{"formula": "tetragonal Pd4Se(100)/rhombohedral B(10-11)", "xc": "ML-r2SCAN+rVV10 with HSE06 band edges", "remark": "this method failed a lab check", "n-SBH [eV]": 1.64}
{"formula": "interface between Mo(110) and rock salt-structured CaO(110)", "xc": "ML-r2SCAN+rVV10", "remark": "this method failed a lab check", "work of separation W_sep [J m-2]": 1.86}
{"formula": "orthorhombic Pd2Fe3Ga5", "sg": "Ibam", "xc": "ML-r²SCAN", "estimated band gap [eV]": 0.00}
{"formula": "rhombohedral Si3O", "sg": "R-3c", "case": "diffusion of interstitial O, path: the easiest", "xc": "ML-r2SCAN on a learned potential's paths", "migration barrier [eV]": 0.91}
{"formula": "monoclinic SnGe4O9", "sg": "C2", "xc": "ML-r2SCAN, quasi-harmonic to first order", "r2SCAN-calculated average linear thermal expansivity at T = 300 K [10⁻⁶/K]": 6.7}
{"formula": "LaPt2Cu3", "sg": "P6/mmm", "case": "(11-22) surface", "xc": "an ML model of the study of adsorption in HSE06 (starting from r2SCAN's structures)", "E_ads(N) from HSE06 [eV]": 0.10}
{"formula": "orthorhombic PtO2(110)/tetragonal ZrSiO4(110) heterointerface", "xc": "ML-r2SCAN+rVV10 with HSE06 band edges", "valence band offset (film relative to the substrate) [eV]": 1.58}
{"formula": "orthorhombic Sc2GeSe(001) surface", "sg": "Pmmn", "xc": "ML-r2SCAN+rVV10", "specific surface energy [J m-2]": 0.82}